BaAg2SnO4 (I-42m) by ML-QSGW -> estimated band gap 2.44 eV
K6CeO5 (I4mm) by ML-HSE06 -> estimated band gap 3.80 eV
Cs2InTaO6 (Fm-3m) by ML-G0W0 with spin-orbit coupling -> estimated band gap 3.30 eV
C12H14N4O6Be (P21) by ML-HSE06 -> estimated band gap 3.97 eV
Cu2WS7 (Cm) by ML-HSEsol -> estimated band gap 2.14 eV
Mg3ZnSe4 (Pm) by ML-HSE06 -> estimated band gap 3.23 eV
Zn11TeSe3O7 (P4_2/mnm) by ML-DD-RSH-CAM with spin-orbit coupling -> estimated band gap 2.27 eV
KZr2(AsO4)3 (R-3c) by ML-HSE06 -> estimated band gap 6.34 eV
(NO2)8Ge(PF6)7F6 (Cmmm) by ML-HSE06+D3 -> estimated band gap 1.03 eV
Yb2CdS4 (P2_1/m) by ML-HSE06 -> estimated band gap 1.41 eV
Ca6Y4Si3Ge3O24 (Ia-3d) by ML-GW (G₀W₀@r²SCAN) -> estimated band gap 6.52 eV
Rb12Be3Si3NiP10 (C2/m) by ML-HSE06 -> estimated band gap 1.71 eV